Please note that all values here are machine-learned estimates of the indicated method's results, not actual calculations or measurements. Some random noise has been added.

Property: relaxed separation work; system: an interface holding F at 0.62 monolayer coverage between Sb(0001) and RuB2(110) (ruthenium diboride structure) (remark: this method has passed no lab check, and failed one on pairs that react); ML-r2SCAN+rVV10 value: 0.7 J/m2.
Entry for the Zn interstitial immediately neighbouring the Sc interstitial in GaP: ML-HSE06 complex binding energy (sum of the two neutral formation energies minus that of the neutral pair) = 0.70 eV.
Based on ML-HSE06, the vacancy-dopant cluster binding energy (amount by which the neutral cluster lies below all its isolated neutral parts) for a monovacancy with two S and two Ge substituted in its first shell in Si (Fd-3m) is estimated at 6.9 eV.
For Ta(110) on Mn5Si3-type Ti5Si3(10-10) with 1.10 ML of B where the two meet (remark: not checked against measurements), the work of separation at the ML-r2SCAN level of theory is 4.21 J/m².
We consider a defect pair in SiGe, ordered as zinc blende (the real alloy is random) with substitutional W on the Ge site next to an interstitial Cr atom, for which the ML-HSE06 binding energy (energy released when two neutral defects form a neutral pair) is about 2.4 eV.
We report the ML-r2SCAN relaxed work of adhesion for the Cu(001)/rock salt-type TaN(001) junction incorporating Cr at 10.4 atoms per nm² (remark: not checked against measurements) as 3.10 J/m².
Modelling an interstitial Au atom trapped by a vacancy decorated with four Se on adjacent substitutional sites in germanium with ML-HSE06, one finds that the interstitial binding energy (relative to the existing neutral cluster and a distant neutral interstitial, positive if bound) is about 1.7 eV.
We consider interstitial Fe at the ErSi (CrB type)/SiGe(001) interface (remark: an idealized interface), for which the ML-r2SCAN energy of segregation (dopant at the optimal interface site minus dopant in the semiconductor) is about -2.4 eV.
With exchange and correlation described by ML-r2SCAN, the segregation energy (minimum dopant energy over interface sites minus its energy within the semiconductor) for interstitial S at the interface that Si(001) forms with YGa2 (remark: an idealized interface) is -4.28 eV.
For a system consisting of the 1NN complex of Ga occupying one Sn site with an interstitial H atom in litharge-type SnO, the ML-HSE06 pair binding energy (neutral charge states, negative if unbound) is about 2.6 eV.
The short answer is that the ML-r2SCAN+rVV10 work of separation for the Ir(111)/Al-ended Ti3AlC2(0001) (312 MAX structure) boundary decorated with 10.5 atoms/nm² of F (remark: this method has passed no lab check, and failed one on pairs that react) is 3.4 J/m2.
When Sr on the Si sublattice directly beside Sr substituting for Ge in SiGe, ordered as zinc blende (the real alloy is random) is treated with ML-HSE06, the defect binding energy (pair and separate parts all uncharged, positive means bound) is about 1.8 eV.
Evaluating the interstitial-to-cluster binding energy for the Cr interstitial bound to a monovacancy with two As substituted in its first shell in germanium (remark: all defects neutral) with ML-HSE06 gives 3.39 eV.
The ML-HSE06 value of the binding energy (cost of moving the two defects far apart, all species neutral) for As occupying one O site adjacent to a single Te atom replacing O in α-Al2O3 is 1.9 eV.
The work of separation (relaxed, with the impurity staying on whichever surface gives the lower energy) obtained with ML-r2SCAN for the W(110)/rock salt-type MgO(001) interface after the addition of Cl at 13.6 atoms per nm² (remark: not checked against measurements) is 0.55 J/m².
ML-r2SCAN predicts the separation energy per unit area (after relaxation, impurity kept on the side that minimizes the energy) for the interface between Au(001) and rhombohedral trifluoride-type AlF3(01-12) containing 11.7 atoms of S per square nanometre (remark: not checked against measurements) to be about 0.04 J/m2.
The value we adopt for the ML-HSE06 neutral-state binding energy of the F_i defect as a nearest neighbour of the La-on-Ga substitution in zinc-blende GaP is about 1.2 eV.
